Predictions of a model fitted to DFT.

When triclinic Ni1 O5 Sb1 Y1 (P-1, no. 2) is calculated with ML-r2SCAN+U, with HSE06's ε∞, the total (electronic + ionic) dielectric constant is 11.9.
When trigonal La7 N8 Y1 (P3m1, no. 156) is calculated with ML-DFT (r2SCAN), the total (electronic + ionic) dielectric constant is 56.6.
When trigonal Ba3 Se2 Te1 (P-3m1, no. 164) is calculated with ML-r2SCAN and r2SCAN+rVV10, the total (electronic + ionic) dielectric constant is 11.4.
We ran ML-r2SCAN+U and HSE06 on monoclinic O8 P1 Sn2 Ta1 (P2_1/c, no. 14) and found that its total (electronic + ionic) dielectric constant is 22.5.
When Lu4Th3O12 (P-1) is calculated with ML-PBE0, the total (electronic + ionic) dielectric constant is 18.3.
When orthorhombic In3 La1 O6 (P2_12_12_1, no. 19) is calculated with ML-DFT (r2SCAN), the total (electronic + ionic) dielectric constant is 16.8.
When rhombohedral Ba1 O12 Pd2 Sr7 (R32, no. 155) is calculated with ML-DFT (r2SCAN), the total (electronic + ionic) dielectric constant is 15.1.
We ran ML-DFT (r2SCAN) on Na3WN3 (P21/c) and found that its total (electronic + ionic) dielectric constant is 8.9.
When monoclinic Al2 Li2 O5 V1 (C2, no. 5) is calculated with ML-r2SCAN+U and HSE06, the total (electronic + ionic) dielectric constant is 8.8.
When cubic Ca1 K1 Nb1 O6 Zr1 (P2_13, no. 198) is calculated with ML-DFT (r2SCAN), the total (electronic + ionic) dielectric constant is 28.1.
When trigonal Ge1 Lu1 O6 Sb1 (P312, no. 149) is calculated with ML-DFT (r2SCAN), the total (electronic + ionic) dielectric constant is 12.1.
We ran ML-r2SCAN0 on tetragonal Cs2 F6 Pt1 (I-42m, no. 121) and found that its total (electronic + ionic) dielectric constant is 4.81.